Values estimated by a neural network (not simulated directly):

rhombohedral LaBi₃Ge₃Se₃S₉ (R3c) | ML-DFT-r2SCAN | bulk elastic modulus: 35.0 GPa
monoclinic Pd₂Pt₃B₂ (palladium platinum boride) (C2/m) | ML-DFT-r2SCAN | bulk elastic modulus: 214 GPa
tetragonal Mn-Ga-Al compound Mn₅Ga₂Al (I4/mmm) | ML-DFT-r2SCAN | bulk elastic modulus: 89 GPa
rhombohedral Ta-Cr compound Ta₆Cr₇ (R3̄m) | ML-DFT-PBEsol | bulk elastic modulus: 249 GPa